compound & space group & case & theory & remark & result \\
\hline
amorphous GeSbTeSe (atomic ratio Ge:Sb:Te:Se = 25:13:7:55) & - & - & ML-r²SCAN+rVV10 & a learned potential made the glass & energy of formation from the elements -0.16 eV/atom \\
monoclinic Hf2O3 (hafnium sesquioxide) & No. 9 & (010) facet & ML-r²SCAN & - & work function Φ 3.36 eV \\
Ag4Hg3Ge2Se9 & P1 & - & ML-r²SCAN & - & electronic contribution to the dielectric constant from r2SCAN 9.7 \\
Be4TeSe3 & P-43m & (110) surface & ML-r²SCAN+rVV10 & - & surface formation energy 0.66 J/m^2 \\
trigonal Ga8Ag3Mg & No. 156 & - & ML-r²SCAN & - & unscreened plasma frequency 6.08 eV \\
orthorhombic ZnAlTa & No. 63 & - & ML-r²SCAN & - & bulk modulus B0 160 GPa \\
amorphous GaGeTeSe (atomic ratio Ga:Ge:Te:Se = 14:46:14:26) & - & - & ML-r²SCAN+D3 & a learned potential made the glass & form. energy -0.12 eV/atom \\
tetragonal RhNiCo2 & No. 139 & - & ML-r²SCAN & - & room-temperature resistivity 4.52 μΩ·cm \\
ErSi/ZnTe(001) Schottky contact & - & - & ML-r²SCAN & - & interfacial energy γ -0.08 J/m^2 \\
monoclinic BiY2Rb3Se6 & No. 12 & Y vacancy (V_Y) & ML-r²SCAN+rVV10 with HSE06 band edges & further charges may be stable & charge-state transition level (+/0) referenced to the VBM 0.69 eV \\
amorphous Zr–Ta–O–N (33.4 at.% Zr, 1.8 at.% Ta, 51.8 at.% O and 13 at.% N) & - & - & ML-r²SCAN with HSE06's shift & a learned potential made the glass; this method failed a lab check & predicted Tauc gap 3.62 eV \\
Be4B on AlGaN2(10-10) & - & - & ML-r²SCAN & - & interfacial energy γ 0.62 J/m^2 \\